# A fitted model's guesses

Calculations on the hexagonal MoP(10-11)/cubic RuS2(100) interface with ML-r2SCAN+rVV10 with HSE06 band edges (remark: this method failed a lab check) yield an electron Schottky barrier of 0.19 eV.
With ML-r2SCAN, we obtain for the (1 0 0) surface of SrFeSn2 intermetallic in P21/m a workfunction of 2.83 eV.